| crystal | space group | system | functional | remark | result |
|---|---|---|---|---|---|
| monoclinic LaO6RaRuZn | Cm | T = 300 K | ML-r2SCAN | - | lattice thermal conductivity without isotope scattering 2.5 W/mK |
| In0.1875Al0.5625Ga0.25Sb/In0.6875Ga0.3125As0.5Sb0.5 on GaSb(001) | - | - | ML-HSE06+SOC | this method failed a lab check | valence band step from the second layer to the first layer 0.0 eV |
| trigonal BaRaGd4O8 (barium radium gadolinium oxide) | P-3 | (2-1-12)-oriented surface, from the bulk band edges | ML-HSE06 | - | ionization potential (IP) 5.1 eV |
| orthorhombic Cl6GeZr | Cmme | - | ML-r²SCAN+rVV10 | - | electron band mass 2.7 m_0 |
| trigonal Cl6GaSbV | P3 | - | ML-HSE06 | - | estimated band gap 3.0 eV |
| orthorhombic Sb6TiW5 | Immm | - | ML-r2SCAN | - | plasma frequency 2.6 eV |
| cubic TaFeGe (tantalum iron germanide) | F-43m | (210)-oriented surface | ML-r2SCAN | - | γ_surf 2.3 J m-2 |
| MoAlSi | C2 | - | ML-r2SCAN | - | formation enthalpy -0.4 eV atom⁻¹ |